HfTi6Ca5 [Immm]
functional: ML-r2SCAN
root-mean-square Fermi velocity: 1.9 ×10⁵ m/s

HfAs [Fm-3m]
functional: ML-r2SCAN
root-mean-square Fermi velocity: 9 ×10⁵ m/s

BaPt2ZnGe [I-4m2]
functional: ML-r2SCAN
root-mean-square Fermi velocity: 6.0 ×10⁵ m/s

La8PTe3S3 [R-3m]
functional: ML-r2SCAN
root-mean-square Fermi velocity: 3.2 ×10⁵ m/s

Sc2TiNi4As4 [Pm]
functional: ML-r2SCAN
root-mean-square Fermi velocity: 1.8 ×10⁵ m/s

LaGaNiRu2 [P-4m2]
functional: ML-r2SCAN
root-mean-square Fermi velocity: 3.5 ×10⁵ m/s

Sr3Zn4SnBi [C2/m]
functional: ML-r2SCAN
root-mean-square Fermi velocity: 4.5 ×10⁵ m/s

GaTi2V2S8 [Imm2]
functional: ML-r2SCAN
root-mean-square Fermi velocity: 1.1 ×10⁵ m/s

ZrZn10Si9Pt12 [R3]
functional: ML-r2SCAN
root-mean-square Fermi velocity: 4.9 ×10⁵ m/s

Y3CuAg3Ge3Rh3 [Cmcm]
functional: ML-r2SCAN
root-mean-square Fermi velocity: 4.2 ×10⁵ m/s

Ni2Pt3Cu2 [C2/m]
functional: ML-r2SCAN
root-mean-square Fermi velocity: 3.6 ×10⁵ m/s

Ca3Ir2As4 [C2/m]
functional: ML-r2SCAN
root-mean-square Fermi velocity: 4.0 ×10⁵ m/s